These calculated values have been blurred a little, so none is exact

- monoclinic HfO2 (P21/c), C on O's site next to Zr on Hf's site: approximate DFT-HSE06 complex binding energy for C_{O}⁺ + Zr_{Hf}⁰ -> (C_{O}-Zr_{Hf})⁺ (> 0 is attractive) 0.13 eV